Surrogate-model predictions

With ML-HSE06, we obtain for a nearest-neighbor pair of magnesium on the hafnium site and cadmium in place of one hafnium atom in monoclinic HfO2 [P21/c] (remark: shallow levels aren't counted) a ε(0/-1) referenced to the valence band edge of 1.01 eV.
Calculations on Li at an interstitial site adjacent to a vacant Ga site in hexagonal GaN with estimated HSE06 (remark: shallow levels aren't counted) yield an energy of the 0/-1 transition above the valence band top of 1.05 eV.
Calculations on Si on Al's site next to Si on Al's site in θ-Al2O3 [C2/m] with ML-predicted HSE06 (remark: shallow levels aren't counted) yield a 0/-2 level, VBM-referenced of 6.53 eV.